Machine-learning estimates, not calculations

Calculations on the hexagonal Ru(0001)/cubic Li3Sb(100) interface with estimated r2SCAN+rVV10 (remark: this method failed a lab check: work of separation) yield a work of separation (WoS) of 2.2 J/m².

With estimated r2SCAN+rVV10, we obtain for the trigonal MgCl2(0001)/hexagonal CaAgAs(10-10) interface a work of separation (WoS) of 0.3 J/m².

With estimated r2SCAN+rVV10, we obtain for NiSi(111) covered by Mo(110) (remark: this method has passed no lab check, and failed one on pairs that react) an interfacial cleavage energy of 4.3 J/m².

Calculations on the tetragonal BaSe3(100)/cubic LiI(111) interface with estimated r2SCAN+rVV10 yield a work of separation (WoS) of 0.6 J/m².

With estimated r2SCAN+rVV10, we obtain for the cubic TmAu(110)/cubic YZn(111) interface a work of separation (WoS) of 2.2 J/m².

Calculations on the hexagonal MnBi(10-10)/hexagonal MgB2(10-10) interface with estimated r2SCAN+rVV10 yield a work of separation (WoS) of 2.4 J/m².

Calculations on P63/mmc Ru(0001) on P42/mnm MoO2(001) with estimated r2SCAN+rVV10 yield a work of separation (WoS) of 2.4 J/m².

Calculations on the tetragonal Fe2B(001)/cubic Pd(111) interface with estimated r2SCAN+rVV10 yield a work of separation (WoS) of 4.5 J/m².

With estimated r2SCAN+rVV10, we obtain for the hexagonal YB2(10-10)/cubic TiIr3(110) interface a work of separation (WoS) of 6.3 J/m².

With estimated r2SCAN+rVV10, we obtain for the cubic YIr2(110)/tetragonal ZrO2(100) interface (remark: this method failed a lab check: work of separation) a work of separation (WoS) of 2.1 J/m².

With estimated r2SCAN+rVV10, we obtain for the tetragonal ZnGeAs2(110)/cubic Na2O(110) interface a work of separation (WoS) of 1.3 J/m².

With estimated r2SCAN+rVV10, we obtain for Cmce Ga(001) on Fm-3m Pd(100) a work of separation (WoS) of 4.1 J/m².